Estimated by a model fitted to DFT

According to surrogate hybrid DFT (HSE06), a Co interstitial neighboring the Al vacancy in aluminium nitride (AlN) has a complex binding energy for (V_Al-Co_i)^{-1} from V_Al^{-2} + Co_i^{+1} (positive means attraction) of 3.93 eV.
According to ML-hybrid DFT (HSE06), Mg on the Hf site neighboring Li on the Hf site in hafnium(IV) oxide (HfO2) [Pca21, #29] has a complex binding energy for Fermi energy at mid-gap (positive means attraction) of -0.82 eV.
At the surrogate hybrid DFT (HSE06) level, Hf on In's site next to a vacancy of In in bixbyite In2O3 [Ia-3] shows a complex binding energy for Fermi energy at the conduction band edge (positive means attraction) of 1.51 eV.
At the ML-predicted hybrid DFT (HSE06) level, C on Si's site next to Zr on Si's site in 3C-SiC [F-43m] shows a complex binding energy for neutral pair from neutral constituents (positive means attraction) of 0.21 eV.
At the surrogate hybrid DFT (HSE06) level, Sb on the Ga site neighboring F on the N site in gallium mononitride (GaN) shows a complex binding energy for Fermi energy at the valence band edge (positive means attraction) of -2.12 eV.
At the ML-estimated hybrid DFT (HSE06) level, Zr on the Ti site neighboring Fe on the Ti site in anatase titanium(IV) oxide [I41/amd, #141] shows a complex binding energy for (Fe_Ti-Zr_Ti)^{0} from Fe_Ti^{0} + Zr_Ti^{0} (positive means attraction) of 0.05 eV.
At the ML-hybrid DFT (HSE06) level, Be on the Ga site neighboring Ba on the Ga site in gallium(III) antimonide (GaSb) shows a complex binding energy for neutral pair from neutral constituents (positive means attraction) of 0.23 eV.
According to ML-estimated hybrid DFT (HSE06), Lu on Al's site next to Na on Al's site in α-Al2O3 [R-3c] has a complex binding energy for Fermi energy at mid-gap (positive means attraction) of 0.16 eV.
According to ML-estimated hybrid DFT (HSE06), Y on the Ga site neighboring S on the O site in monoclinic gallium sesquioxide has a complex binding energy for neutral pair from neutral constituents (positive means attraction) of -0.36 eV.
According to ML-predicted hybrid DFT (HSE06), a Mo substitutional neighboring a Bi substitutional in elemental silicon (Si) has a complex binding energy for neutral pair from neutral constituents (positive means attraction) of 0.58 eV.
At the ML-predicted hybrid DFT (HSE06) level, Nb on the Hf site neighboring Ge on the Hf site in zircon-type hafnium(IV) silicate shows a complex binding energy for neutral pair from neutral constituents (positive means attraction) of 0.05 eV.
At the ML-predicted hybrid DFT (HSE06) level, Ca on Mo's site next to Re on Mo's site in 2H-MoS2 [P63/mmc] shows a complex binding energy for (Ca_Mo-Re_Mo)^{0} from Ca_Mo^{-1} + Re_Mo^{+1} (positive means attraction) of 0.71 eV.
At the estimated hybrid DFT (HSE06) level, the N vacancy neighboring As on the Si site in β-trisilicon tetranitride shows a complex binding energy for (As_Si-V_N)^{-3} from As_Si^{-1} + V_N^{-2} (positive means attraction) of 2.04 eV.
At the surrogate hybrid DFT (HSE06) level, Al on Ga's site next to a vacancy of Ga in CuAu-I ordered InGaAs2 [P-4m2] (an ordered alloy) shows a complex binding energy for neutral pair from neutral constituents (positive means attraction) of 0.05 eV.
At the ML-hybrid DFT (HSE06) level, Hf on Mg's site next to Y on Mg's site in MgO [Fm-3m] shows a complex binding energy for neutral pair from neutral constituents (positive means attraction) of 0.75 eV.
At the ML-estimated hybrid DFT (HSE06) level, a Ni interstitial neighboring a Li interstitial in rutile tin(IV) oxide [P42/mnm, #136] shows a complex binding energy for Fermi energy at mid-gap (positive means attraction) of -0.6 eV.